| formula | space group | case | functional | remark | result |
|---|---|---|---|---|---|
| orthorhombic SrCdGeS4 | Ama2, #40 | (311)-oriented surface | ML-r²SCAN | - | E_surf 0.5 J/m² |
| orthorhombic NaAlF4 | Pmmn, #59 | (001)-oriented surface | ML-r²SCAN | - | valence band maximum below the vacuum level 8.4 eV |
| orthorhombic Ca2MgMoN4 | Pmn2_1, #31 | - | ML-r²SCAN | - | electron effective mass m* 2.3 m₀ |
| amorphous Sb82Ta18 oxide | - | - | ML-HSE | a learned potential made the glass | predicted band gap including tail states 3.6 eV |